Surrogate-model predictions

Q: What does ML-predicted HSE06 hybrid DFT give for a F–Cu defect pair (F(O)–Cuᵢ) in quartz (silica) (P3₂21, No. 154)?
A: The pair binding energy (F(O)• + Cuᵢ• ⇌ (F(O)–Cuᵢ)••, energy cost of separating the pair) is -1.06 eV.

Q: What does ML-predicted HSE06 hybrid DFT give for a vacancy–vacancy defect pair (V(Zr)–V(Zr)) in baddeleyite (zirconium dioxide)?
A: The pair binding energy (V(Zr)′ + V(Zr)′ ⇌ (V(Zr)–V(Zr))′′, energy cost of separating the pair) is 1.49 eV.

Q: What does ML-HSE06 hybrid DFT give for In on Ga's site next to Mo on Ga's site in β-Ga2O3 (C2/m)?
A: The pair binding energy (In(Ga)× + Mo(Ga)•• ⇌ (In(Ga)–Mo(Ga))••, energy cost of separating the pair) is -0.03 eV.

Q: What does surrogate HSE06 hybrid DFT give for an Ag–Sb defect pair (Ag(Zn)–Sb(Zn)) in B4 zinc oxide?
A: The pair binding energy (neutral defects, energy cost of separating the pair) is 2.07 eV.

Q: What does ML-predicted HSE06 hybrid DFT give for a Li–Y defect pair (Li(Al)–Y(Al)) in alpha-aluminum oxide?
A: The pair binding energy (neutral defects, energy cost of separating the pair) is 0.74 eV.

Q: What does surrogate HSE06 hybrid DFT give for a F–Nb defect pair (F(O)–Nb(Hf)) in baddeleyite-type hafnia?
A: The pair binding energy (EF at the CBM, energy cost of separating the pair) is 0.27 eV.

Task: estimate the estimated HSE06 hybrid DFT result for Zr on In's site next to interstitial H in zinc-blende InP (F-43m).
Answer: pair binding energy (Zr(In)• + Hᵢ′ ⇌ (Zr(In)–Hᵢ)×, energy cost of separating the pair) 0.79 eV

Task: estimate the ML-HSE06 hybrid DFT result for a Co–Cu defect pair (Coᵢ–Cuᵢ) in diamond cubic silicon.
Answer: pair binding energy (Coᵢ• + Cuᵢ• ⇌ (Coᵢ–Cuᵢ)••, energy cost of separating the pair) -0.18 eV

Q: What does estimated HSE06 hybrid DFT give for a Se–H defect pair (Se(N)–Hᵢ) in beta-silicon nitride?
A: The pair binding energy (neutral defects, energy cost of separating the pair) is 3.51 eV.

Task: estimate the ML-HSE06 hybrid DFT result for a Sn–vacancy defect pair (Sn(Ti)–V(O)) in anatase (titanium dioxide).
Answer: pair binding energy (neutral defects, energy cost of separating the pair) 0.06 eV

Q: What does ML-HSE06 hybrid DFT give for a Ti–Zn defect pair (Ti(Zr)–Zn(Hf)) in ordered Hf₀.₅Zr₀.₅O₂ (Pc, No. 7) (an ordered alloy)?
A: The pair binding energy (Ti(Zr)× + Zn(Hf)′ ⇌ (Ti(Zr)–Zn(Hf))′, energy cost of separating the pair) is 0.28 eV.

Task: estimate the estimated HSE06 hybrid DFT result for a Ge–Ge defect pair (Ge(Si)–Ge(Si)) in 3C-silicon carbide.
Answer: pair binding energy (EF at the CBM, energy cost of separating the pair) -0.06 eV